Neural-network predictions for real and hypothetical materials:

- Cd2AcTaO6 (P-1): ML-DFT (r2SCAN) valence-band hole effective mass 3.20 m_0
- Li2Dy3(SeO3)2(SeO4)2 (P-1): ML-DFT (r2SCAN) valence-band hole effective mass 11.1 m_0
- P13H12O2 (#2): ML-r2SCAN+rVV10 valence-band hole effective mass 4.4 m_0
- V3Nb6O11 (#8): ML-r2SCAN+U valence-band hole effective mass 3.6 m_0
- S5H9DyN2O8 (#20): ML-r2SCAN+rVV10 valence-band hole effective mass 5.9 m_0
- Sn4Sr12OS15 (#217): ML-DFT (r2SCAN) valence-band hole effective mass 2.61 m_0
- Mn3NiK3O8 (#6): ML-r2SCAN+U valence-band hole effective mass 6.0 m_0
- Cu2Bi3O8 (P-1): ML-r2SCAN+U valence-band hole effective mass 2.72 m_0
- MgBa2Se3 (#70): ML-r2SCAN+rVV10 valence-band hole effective mass 1.22 m_0
- Ge2TeSe6 (#82): ML-r2SCAN+rVV10 valence-band hole effective mass 1.38 m_0
- Li4NiFe3P4O16 (#6): ML-r2SCAN+U valence-band hole effective mass 22.7 m_0
- CuSiOsSe3O12 (#9): ML-DFT (r2SCAN) valence-band hole effective mass 8.0 m_0
- Fr6Cs4Pu6Ir4O35 (P3): ML-r2SCAN+U+rVV10 valence-band hole effective mass 11.8 m_0
- Ba4CoSi4NiO14 (#187): ML-r2SCAN+U valence-band hole effective mass 16.3 m_0
- RhPdAgTiO6 (#148): ML-DFT (r2SCAN) valence-band hole effective mass 3.3 m_0
- LiYS2 (#109): ML-DFT (r2SCAN) valence-band hole effective mass 0.83 m_0
- Sn4PbO10 (#136): ML-r2SCAN+rVV10 valence-band hole effective mass 1.82 m_0
- BiHfF7 (#4): ML-DFT (r2SCAN) valence-band hole effective mass 1.53 m_0
- AlCa3N3 (#123): ML-r2SCAN+rVV10, averaged at 300 K direction-averaged hole mass 0.90 m_0
- Cd2PbTl3F9 (#164): ML-DFT (r2SCAN) valence-band hole effective mass 1.79 m_0
- BiNaS2 (#166): ML-DFT (r2SCAN) valence-band hole effective mass 1.10 m_0
- Cu5CdMgLiBr10 (#14): ML-r2SCAN+rVV10 valence-band hole effective mass 4.7 m_0
- RbSnAsF6 (P3): ML-r2SCAN+rVV10 valence-band hole effective mass 5.6 m_0
- ordered Mg0.5Cd0.5Se (#8): ML-r2SCAN+rVV10 valence-band hole effective mass 0.95 m_0
- AgBi4Mg2O4F9 (Cmc21): an ML model of a calculation of effective masses (r2SCAN on HSE06's structure, without spin-orbit coupling) direction-averaged hole mass 10.8 m_0
- LaMo2Se6 (P21): ML-r2SCAN+U valence-band hole effective mass 2.88 m_0
- TiBaS3 (#9): ML-DFT (r2SCAN) valence-band hole effective mass 0.86 m_0
- ScHoP3H9O15 (#81): ML-r2SCAN+U valence-band hole effective mass 10.7 m_0
- B12H18As4 (#160): ML-r2SCAN+rVV10 valence-band hole effective mass 3.5 m_0
- InZn2Al2SeS5 (#2): ML-DFT (r2SCAN) valence-band hole effective mass 4.0 m_0
- AgCs2SbCl6 (#225): ML-r2SCAN+rVV10 valence-band hole effective mass 0.42 m_0
- Be7Zr7CaF44 (#55): ML-DFT (r2SCAN) valence-band hole effective mass 30.4 m_0